Surrogate-model predictions

At the surrogate r²SCAN level, zirconium hopping between interstitial positions in 3C-SiC in F$\bar{4}$3m (q=0) shows a migration barrier of 1.74 eV.